Approximate values from a learned model for possibly hypothetical materials (not simulated directly)

- RbLaS2 (P63/mmc): ML-HSE06 hybrid DFT estimated E_gap 3.5 eV
- CuGa2AsSe2 (I-4m2, no. 119): ML-HSE06 with spin-orbit coupling estimated E_gap 0.8 eV
- LaAl2N3 (Cmc2_1, no. 36): ML-HSE06 hybrid DFT estimated E_gap 3.0 eV
- Ba2MnAu3Sb4 (I4/mmm, no. 139): ML-HSE06 hybrid DFT estimated E_gap 0.0 eV